Estimated by a model fitted to DFT

ML-estimated r²SCAN+rVV10 gives cubic ZnS(110) deposited on monoclinic BiVO<sub>4</sub>(010) an ideal work of separation (W<sub>sep</sub>) of 0.6 J/m2.
ML-estimated r²SCAN+rVV10 predicts that MgPd(100) deposited on ZnTe(100) (remark: this method failed a lab check: work of separation) has an ideal work of separation (W<sub>sep</sub>) of 1.5 J/m2.
ML-estimated r²SCAN+rVV10 gives TiAl<sub>3</sub>(101) deposited on HfN(100) an ideal work of separation (W<sub>sep</sub>) of 2.2 J/m2.
ML-estimated r²SCAN+rVV10 predicts that Cr<sub>5</sub>B<sub>3</sub>(001) deposited on Cs<sub>2</sub>PbCl<sub>6</sub>(100) (remark: this method failed a lab check: work of separation) has an ideal work of separation (W<sub>sep</sub>) of 0.8 J/m2.
ML-estimated r²SCAN+rVV10 gives InAs(111)A deposited on Mg<sub>4</sub>Ta<sub>2</sub>O<sub>9</sub>(0001) an ideal work of separation (W<sub>sep</sub>) of 0.7 J/m2.
ML-estimated r²SCAN+rVV10 gives P6/mmm BaAg5(0001) on Pm-3m LaPb3(110) an ideal work of separation (W<sub>sep</sub>) of 1.4 J/m2.
ML-estimated r²SCAN+rVV10 predicts that LiPb(11-20) deposited on HfPdSn(110) (remark: this method failed a lab check: work of separation) has an ideal work of separation (W<sub>sep</sub>) of 1.8 J/m2.
ML-estimated r²SCAN+rVV10 predicts that I4/mcm Fe2B(001) on R-3m Bi2Se3(0001) (remark: this method failed a lab check: work of separation) has an ideal work of separation (W<sub>sep</sub>) of 1.8 J/m2.